Estimates, from a fitted model

# ML-estimated enthalpy of formation [eV/atom]; ML-estimated volume per atom [Å³/atom]
SrAl -0.24 32
CoI3 -0.26 34
Mn3V5 -0.20 12.8
La2Ti3N6 -1.70 13.1
La0.375Na0.3Li0.075Ba0.25TiO3 -3.35 12.0
Cu3Mo3Au2O12 -1.29 13.7
CuTe0.8Se0.2 -0.15 22
CaCdCl4 -2.01 26
Y2Si2Sn12SeO18 -1.99 18.1
RhAu 0.12 15.3
AlGa5 -0.04 18.7
Mg24Al5 -0.02 22
auric iodide -0.06 38
P-3m1 YCu3(OH)6I3 -1.20 15.3
SrSiP2 -0.85 23
YH3NCl3 -1.48 17.1